Output of a DFT surrogate for known or invented materials (not calculations)

[ML-r²SCAN] RuPd7 (311) (Fm-3m): work function = 4.8 eV
[ML-r2SCAN+rVV10] scandium trialuminide (111) in contact with tantalum pentoxide (100) (remark: this method failed a lab check): work of separation = 1.2 J/m²
[ML-r²SCAN] BaCa3MgPt3 (P-6m2): formation energy = -0.8 eV per atom
[ML-r2SCAN+rVV10] Ta(110) on PbWO4(101) (scheelite structure) (remark: this method failed a lab check): work of separation = 1.5 J/m²
[ML-r2SCAN+rVV10] MnAs2N4H8S4 (C2/c): mean electron effective mass = 1.5 electron masses
[ML-HSE06] CaSc2O4 (Pnma), (301) surface, from the bulk band edges: ionization potential = 6.6 eV
[ML-r²SCAN] Mg2ZnP2 (I-42d): estimated band gap = 1.6 eV
[ML-r2SCAN, from the Fermi surface] TiSn4W2Au (P4/mmm): mean plasma frequency = 3.5 eV
[ML-r²SCAN] Mg6FeCo8P7 (10-10) (P63mc): work function = 3.8 eV
[ML-r2SCAN+U+rVV10] K4Ca3Fe7SbCl36 (Fmm2): mean electron effective mass = 12 electron masses
[ML-r2SCAN+rVV10 with HSE06 band edges] hexagonal yttrium disilicide (10-11) on an orthorhombic yttrium scandate (001) substrate (remark: this method failed a lab check): electron barrier = 2.5 eV
[ML-r²SCAN] gold containing dissolved palladium at 600 kelvin: free energy of segregation to grain boundaries = -0.1 eV
[ML-r²SCAN] Hf4AuGaN2 (P-6m2): plasma frequency = 3.7 eV
[ML-r2SCAN with HSE06's shift] amorphous (Al2O3)0.657(B2O3)0.248(HfO2)0.095 (remark: a learned potential made the glass; this method failed a lab check): estimated Tauc gap = 6.2 eV
[ML-r²SCAN] TbFeCo3SiGe2 (001) (P-1): work function = 3.1 eV
[ML-r2SCAN with HSE06 band edges] NbIr3/α-Ga2O3(0001) Schottky contact (remark: this method failed a lab check): electron barrier = 1.0 eV